Compound  Symmetry  Method  Result
SrPdSn3  I4mm  ML-DFT (r2SCAN)  elastic stiffness C44 19 GPa
MgTaSn  I4mm, No. 107  ML-DFT (r2SCAN)  elastic stiffness C12 72 GPa